A fitted model's guesses for known or invented materials (not simulated directly).

When Ra<sub>4</sub>La<sub>2</sub>O<sub>7</sub> (P2<sub>1</sub>/c) is calculated with ML-DFT (r2SCAN), the bulk modulus K is 66 GPa.
We ran ML-DFT (r2SCAN) on K2TeF7 (C2/c) (at 300 K) and found that its lattice thermal conductivity without isotope scattering is 0.65 W/m-K.
We ran ML-r²SCAN+rVV10 with HSE06 band edges on Im-3m Nb(100) on Pn-3m SiC<sub>2</sub>N<sub>4</sub>(100) (remark: this method failed a lab check) and found that its Φ<sub>Bn</sub> is 2.67 eV.
We ran ML-hybrid DFT (HSE06) on amorphous Si72Ta28 oxynitride with 11% N (remark: a learned potential made the glass) and found that its estimated band gap including tail states is 3.94 eV.
When amorphous Al–Ta–O (21.5 at.% Al, 13.2 at.% Ta and 65.3 at.% O) is calculated with ML-r²SCAN+rVV10 (remark: a learned potential made the glass), the E-modulus is 124 GPa.
When barite-type BaMnO<sub>4</sub> is calculated with ML-r²SCAN+rVV10, the bulk modulus K is 57 GPa.
We ran ML-r²SCAN+rVV10 with HSE06 band edges on the 1L arsenene/Ti(0001) interface (remark: this method failed a lab check) and found that its Φ<sub>Bn</sub> is 1.14 eV.
We ran ML-DFT (r2SCAN) on amorphous SiO<sub>2</sub>/HfO<sub>2</sub> with a mixed-oxide dipole layer (50% Sr, 50% Te) (remark: a learned potential made the glass; this method failed a lab check; the HfO2 is largely crystalline) and found that its shift in threshold voltage is -0.909 V.
We ran ML-DFT (r2SCAN) on a neutral Co vacancy (VCo) in UCo<sub>3</sub>Be<sub>2</sub> (P6/mmm) (Co-rich limit) and found that its E<sub>f</sub> is 1.71 eV.
When an I dopant on a Se site (ISe) in InSe (C2/m) (at the allowed chemical potentials that minimize its formation energy) is calculated with ML-r²SCAN+rVV10 with HSE06 band edges (remark: further charges may be stable), the E<sub>form</sub> (E<sub>F</sub> at midgap) is 0.53 eV.
When a (100)-oriented surface of Ca<sub>2</sub>HgSiTe<sub>2</sub>Se<sub>2</sub> (C2) is calculated with ML-r²SCAN+rVV10, the valence band maximum below the vacuum level is 5.24 eV.
We ran an ML model of the study of adsorption in HSE06 (starting from r²SCAN's structures) on a (20-23)-oriented surface of Ni<sub>6</sub>CuSb (P-6m2) and found that its energy of sulfur adsorption with the Heyd–Scuseria–Ernzerhof (HSE06) functional is -2.08 eV.
We ran ML-DFT (r2SCAN) on RbGd2AgO4 (P21/m) and found that its m<sub>h</sub>* is 3.3 m_e.
We ran ML-DD-RSH-CAM on a Mn dopant on an As site (MnAs) in Ca<sub>4</sub>SnAs<sub>4</sub> (Cc) (remark: further charges may be stable) and found that its trap level E<sub>t</sub> − E<sub>v</sub> (-1/0) is 0.67 eV.
We ran ML-r²SCAN with HSE06's shift on amorphous Zn–Zr–P–O (17.2 at.% Zn, 10.1 at.% Zr, 10.1 at.% P and 62.6 at.% O) (remark: a learned potential made the glass; this method failed a lab check) and found that its estimated E<sub>Tauc</sub> is 5.15 eV.
When K<sub>5</sub>Nb<sub>6</sub>W<sub>4</sub>O<sub>25</sub> (P2) is calculated with ML-DFT (r2SCAN) (remark: without LO-TO splitting), the highest Γ-point phonon frequency is 831 1/cm.